Surrogate-model predictions for real and hypothetical materials (not simulated directly):

[ML-HSE06] MgZnCr(PO4)2 [P-1], (1-10) surface plane, from the bulk band edges: ionization potential = 5.80 eV
[ML-r2SCAN] ZnAl2TiN4 [Pmn21], (110) surface plane, from the bulk band edges: ionization potential = 5.77 eV
[ML-HSE06] Sr3Si2As4 [C2/c], (010) surface plane, from the bulk band edges: ionization potential = 4.06 eV
[ML-r²SCAN+rVV10] C15H19NO4S [P21], (001) surface, from the bulk band edges: ionization potential = 5.59 eV